# Estimates from a network trained on simulations for real and hypothetical materials (not simulated directly)

monoclinic VInTe2S2 in Pm by ML-r2SCAN+rVV10 → bulk modulus K 23.3 GPa